BaSnO3 (Imma), Ba migration by the vacancy mechanism, charge: 2, path: the easiest; ML-r2SCAN on a learned potential's paths; migration barrier E_m: 4.1 eV
amorphous Lu0.9Y0.1O1.5 on 4H-SiC; ML-r2SCAN with hybrid band edges (remark: a learned potential made the glass; this method failed a lab check); conduction band offset (CBO, Lu0.9Y0.1O1.5 relative to 4H-SiC): -0.1 eV
Cu2HgS8Sn2SrTe4 (I-4, No. 82); ML-r2SCAN+rVV10; rigidity modulus: 15 GPa
CdGaPSe (R3m, No. 160), (11-20)-oriented surface; ML-r2SCAN; ionization potential: 5.7 eV